These calculated values have been blurred a little, so none is exact

Hf0.5Zr0.5O2 in hafnia's polar orthorhombic form, with Hf and Zr in alternate (001) planes, nearest-neighbor pair of La on the Zr site and C on the O site | approximate HSE06 (remark: the host may rearrange around C_O–La_Zr(+5); C_O–La_Zr(+5) may not be converged; the host may rearrange around C_O–La_Zr(+3)) | energy of the +5/+3 transition above the valence band top: 3.62 eV
monoclinic HfO2, Mg_Hf-Cu_i complex | approximate HSE06 | 0/-1 level relative to the VBM: 2.87 eV
θ-Al2O3, complex of Si replacing an Al atom and the Al vacancy | approximate HSE06 (remark: the host may rearrange around Si_Al–v_Al(+2); the host may rearrange around Si_Al–v_Al(+1)) | transition level above valence band (+2/+1): 0.24 eV
quartz (SiO2) (P3221), Ga substituting for Si with the Zr_Si substitutional defect as its nearest neighbour | approximate HSE06 | ε(0/-1) referenced to the valence band edge: 1.77 eV